V3CrFe18Pt2 in C2/m by ML-DFT (r2SCAN) -> bulk modulus 170 GPa
Sr4Sc8Zn4Ga3Pt in I-4m2 by ML-DFT (r2SCAN) -> bulk modulus 50.7 GPa